A fitted model's guesses for known or invented materials.

ML-DFT (r2SCAN) gives an amorphous SiO<sub>2</sub>/HfO<sub>2</sub> stack with an oxide layer whose cations are 75% barium and 25% titanium (remark: a learned potential made the glass; this method failed a lab check; the HfO2 is largely crystalline) a ΔV<sub>th</sub> of -1.120 V.
ML-DFT (r2SCAN) predicts that the Ni_S + S_Ni antisite pair in NiIr<sub>3</sub>AuS<sub>6</sub> (nickel iridium gold sulfide) (P-62m, No. 189) (charge: 0) has an antisite pair formation energy (nearby sites) of 3.18 eV.
ML-DFT (r2SCAN) predicts that CsKRbMgH5 (Immm) has a predicted electronic band gap of 3.12 eV.
ML-DFT (PBEsol) predicts that a neutral O monovacancy in RaTaO<sub>3</sub> (radium tantalum oxide) (Pm-3m, No. 221) (O-rich) has a formation energy E<sub>f</sub> of 6.87 eV.
ML-r2SCAN+rVV10 gives a (20-1) slab of Ag<sub>3</sub>VS<sub>4</sub> (silver vanadium sulfide) (C2/c, No. 15) a surface formation energy of 0.35 J/m2.
ML-DFT (r2SCAN) predicts that a (110) slab of intermetallic NiZn<sub>2</sub> (I4/mmm, No. 139) has a workfunction of 4.67 eV.
ML-DFT (r2SCAN) predicts that a (110) slab of Ba<sub>6</sub>Cu<sub>2</sub>O<sub>11</sub>S (Cmc2<sub>1</sub>, No. 36) (from the bulk band edges) has an IP of 3.07 eV.
ML-DFT (r2SCAN) gives Cs<sub>3</sub>PuO<sub>4</sub>(OP)<sub>2</sub>·3H<sub>2</sub>O (C2/c, No. 15) an elastic shear modulus of 11.8 GPa.
an ML model of a learned potential gives amorphous Sb14Ga20As66 a volumetric mass density of 5.01 g cm⁻³.
ML-r2SCAN+rVV10 predicts that a (11-21) slab of Cs<sub>2</sub>RbBi<sub>2</sub>Cl<sub>9</sub> (cesium rubidium bismuth chloride) (P321, No. 150) has a surface formation energy of 0.22 J/m2.
ML-DFT (r2SCAN) gives Zr<sub>3</sub>RuIr<sub>2</sub>Ge<sub>3</sub> (zirconium ruthenium iridium germanide) (P-62m, No. 189) an incompressibility of 197 GPa.
an ML model of the study of a defect (r2SCAN+rVV10, against HSE06's band edges) predicts that Cl in an interstitial position in MgV<sub>2</sub>S<sub>4</sub> (magnesium vanadium sulfide) (Pnnm, No. 58) (remark: further charges may be stable) has a formation energy of the defect with the Fermi level at mid-gap, under growth conditions that favour it of 3.49 eV.
ML-DFT (r2SCAN) gives intermetallic Ta<sub>2</sub>Rh<sub>5</sub>Al (Pbam, No. 55) an average linear thermal expansivity at T = 300 K of 7.5 ppm/K.
ML-DFT (r2SCAN) gives amorphous As92Al8 oxide (remark: a learned potential made the glass) an energy of formation of -1.89 eV per atom.
ML-DFT (r2SCAN) predicts that Ba3SrSb2O9 (P-1) has an elastic shear modulus of 39.0 GPa.
ML-r2SCAN+rVV10 predicts that the Pt(111)/BeSe(110) interface (remark: this method failed a lab check) has a work of separation of 1.48 J/m2.
ML-r2SCAN with HSE06 band edges predicts that TiTe on a diamond(100) substrate (remark: this method failed a lab check) has an n-type SBH of 3.81 eV.
ML-DFT (r2SCAN) predicts that Co<sub>2</sub>SnAs (cobalt tin arsenide) (P2<sub>1</sub>/c, No. 14) has an enthalpy of formation of -0.08 eV per atom.
an ML model of a dielectric-dependent hybrid with spin–orbit coupling gives a KSbO<sub>3</sub>/PbSn<sub>0.25</sub>Ti<sub>0.75</sub>O<sub>3</sub> heterostructure on a (001) SrTiO<sub>3</sub> substrate (remark: this method failed a lab check) a ΔE<sub>v</sub> (KSbO<sub>3</sub> relative to PbSn<sub>0.25</sub>Ti<sub>0.75</sub>O<sub>3</sub>) of -1.47 eV.
ML-r2SCAN+rVV10 gives amorphous B55Nb45 oxide (remark: a learned potential made the glass) an E of 51.7 GPa.
ML-HSE06 with spin–orbit coupling gives In0.0625Al0.5Ga0.4375As/InAs0.0625P0.9375 on In0.75Al0.25As(001) (remark: this method failed a lab check) a ΔE<sub>v</sub> (In<sub>0.0625</sub>Al<sub>0.5</sub>Ga<sub>0.4375</sub>As relative to InAs<sub>0.0625</sub>P<sub>0.9375</sub>) of 0.31 eV.
ML-hybrid DFT (HSE06) predicts that As-site Ge in K<sub>3</sub>Ag<sub>3</sub>As<sub>2</sub> (potassium silver arsenide) (R-3m, No. 166) (remark: further charges may be stable) has an acceptor level (-1/0) above E<sub>v</sub> of 0.81 eV.
an ML model of a dielectric-dependent hybrid with spin–orbit coupling predicts that a β-In<sub>0.5</sub>Ga<sub>1.5</sub>O<sub>3</sub>/β-Al<sub>0.5</sub>Ga<sub>1.5</sub>O<sub>3</sub> heterostructure on a (010) β-Ga<sub>2</sub>O<sub>3</sub> substrate (remark: this method failed a lab check) has a ΔE<sub>v</sub> (β-In<sub>0.5</sub>Ga<sub>1.5</sub>O<sub>3</sub> relative to β-Al<sub>0.5</sub>Ga<sub>1.5</sub>O<sub>3</sub>) of -0.02 eV.
ML-DFT (r2SCAN) gives a (20-1) slab of GeO<sub>2</sub> (C2/m, No. 12) an IP of 8.71 eV.